Properties predicted by machine learning for materials that may not exist:

Formula; Symmetry; Case; Functional; Result
SnGe2Si; No. 122; -; ML-r2SCAN shifted to the HSE06 gap; index of refraction n for 589 nm light 5.3
Sr3P2S8; No. 118; neutral sulfur-site vacancy, S-rich; ML-r2SCAN meta-GGA; change in net magnetisation 0.0 Bohr magnetons
PbCa2Te; No. 166; -; ML-r2SCAN+rVV10; imaginary dielectric function ε2 (interband only) at 0.75 eV 2.1
La2Ir4As3P; P-4m2; -; ML-r2SCAN meta-GGA; stiffness matrix element C44 81 GPa